ML-HSE gives the (20-3) surface of BaNiNpO6 [C2] (from the bulk band edges) an IP of 6.8 eV.
ML-r²SCAN predicts that a neutral nitrogen vacancy (V_N) in Hf3NbCN3 [P4_2/mmc] (N-rich) has an E_form of 2.3 eV.
ML-HSE predicts that an oxygen vacancy (V_O) in K3Li(SeO4)2 [P-3m1] (remark: further charges may be stable) has a (+/0) donor level above the valence band of 1.4 eV.
ML-r²SCAN gives Pd29Zn7 [Pmm2] an enthalpy of formation of -0.3 eV/atom.
ML-r²SCAN gives Sc3Mg2Ag [P4/mmm] a shear modulus G of 30 GPa.
ML-r2SCAN with HSE06's shift gives a-W88Ge4Se8 (at.%) (remark: a learned potential made the glass; this method failed a lab check) an estimated Eg (Tauc) of 2.8 eV.
ML-r2SCAN+rVV10 gives P3221 SiO2(01-11) on Pnma CaH2(011) (remark: this method failed a lab check) a separation work of 2.1 J/m^2.
ML-HSE predicts that the (311) surface of pyrochlore Ho2Hf2O7 (from the bulk band edges) (remark: 4f levels left out) has an IP of 6.1 eV.
ML-r2SCAN+rVV10 with HSE06 band edges predicts that a calcium-on-tellurium antisite defect (Ca_Te) in Ca2Bi2Te5 [P-3m1] (in the growth that favours it most) (remark: further charges may be stable) has a midgap formation energy of 2.1 eV.
ML-r2SCAN with hybrid band edges gives a-Y0.6B0.4O1.29N0.14 deposited on GaN (remark: a learned potential made the glass; this method failed a lab check) an electron barrier height of 2.2 eV.
ML-r²SCAN predicts that Sr4CuGa3 [Pmm2] has a shear modulus G of 15 GPa.
ML-r²SCAN predicts that the (150) surface of CaGe [Cmcm] has a surface energy of 0.7 J/m^2.